Estimates, from a fitted model

ML-estimated atomic volume [Å³]:
IrAlO2: 10.1
Mn8H8OS2: 10.6
INdO3Ti: 18.0
Er2Tb2P2O11: 12.3
Zn5Y4Ge6: 19.4
Cr4S3O4: 12.9
CrLuTe4: 28
hexagonal FSeAu (P63/mmc): 19.4
Nb3SiO6: 12.0
InTa3Se6: 23
orthorhombic InPO3 (Pnma): 14.4
FeO6Sc2V: 10.8
cubic AlZn0.99Pt0.01 (Pm-3m): 15.8
Pd3Pt: 14.8
Ni2Ce2B: 17.4
Ag4P2Pd3: 15.9